Neural-network predictions for possibly hypothetical materials (not first-principles results).

1. Ni5Pd2Mn (P4/mmm), (104) surface: ML-DFT-PBEsol surface energy per unit area 2.07 J m-2
2. Cs4CdNAs (R3m), (10-11) surface: ML-DFT-r2SCAN surface energy per unit area 0.15 J m-2
3. (201)-oriented tetragonal Zr$_4$Al$_2$S surface (P$\bar{4}$m2): ML-r2SCAN+rVV10 surface energy per unit area 1.77 J m-2
4. Y3Sb2Se (P-3m1), (10-10) surface: ML-DFT-r2SCAN surface energy per unit area 1.09 J m-2
5. (0001)-oriented trigonal InSr$_3$Fe$_2$ surface (P$\bar{3}$m1): ML-DFT-r2SCAN surface energy per unit area 0.41 J m-2
6. Sc2GeSe (I41/amd), (101) surface: ML-DFT-r2SCAN surface energy per unit area 0.93 J m-2
7. Sn2NbVB4O6N4 (P312), (10-11) surface: ML-DFT-r2SCAN surface energy per unit area 1.23 J m-2
8. (001)-oriented monoclinic Tl$_3$InTeSe$_3$ surface (Cm): ML-r2SCAN+rVV10 surface energy per unit area 0.30 J m-2
9. (111)-oriented tetragonal CaLaPt$_4$Si$_4$ surface (P4mm): ML-DFT-r2SCAN surface energy per unit area 1.25 J m-2
10. (111)-oriented cubic BaCu$_3$S$_3$ surface (Pm$\bar{3}$n): ML-r2SCAN+rVV10 surface energy per unit area 0.56 J m-2
11. (0001)-oriented hexagonal Ta$_{12}$InPbSi$_4$C$_6$ surface (P$\bar{6}$): ML-DFT-r2SCAN surface energy per unit area 1.53 J m-2
12. (001)-oriented monoclinic hydrogen silsesquioxane surface (C2): ML-DFT-r2SCAN surface energy per unit area 0.17 J m-2
13. monoclinic LuSb15Br48 (010) (Cm, #8): ML-r2SCAN+rVV10 surface energy per unit area 0.17 J m-2
14. (10$\bar{1}$)-oriented monoclinic SrCa$_3$Ni$_4$(SeO$_4$)$_8$ surface (C2): ML-DFT-PBEsol surface energy per unit area 0.43 J m-2
15. (131)-oriented orthorhombic KCu$_2$I$_3$ surface (Cmcm): ML-r2SCAN+rVV10 surface energy per unit area 0.21 J m-2
16. (10$\bar{1}$0)-oriented trigonal Cd$_4$SSe$_3$ surface (P3m1): ML-r2SCAN+rVV10 surface energy per unit area 0.46 J m-2